According to ML-r²SCAN, monoclinic Rh$_7$Ru$_3$IrNi$_2$V (Cm) has an estimated band gap of 0.00 eV.
According to ML-r²SCAN, Ca2Pd4AgGa3 (P-4m2) has an estimated band gap of 0.00 eV.
According to ML-r²SCAN, trigonal Zn$_3$Mn$_6$La$_2$ (P3m1) has an estimated band gap of 0.00 eV.
According to ML-r2SCAN+rVV10, tetragonal HfGe$_4$Bi$_5$ (P4/mmm) has an estimated band gap of 0.00 eV.